Crystal  Symmetry  System  Theory  Result
BeSb₂Si  I4̄2d  T = 300 K  ML-r2SCAN  wavenumber below which vibrational modes carry 50% of the heat current 57.9 cm⁻¹
Mn2VSbO6  P21/c  -  ML-r²SCAN+U  stiffness matrix element C44 88.4 GPa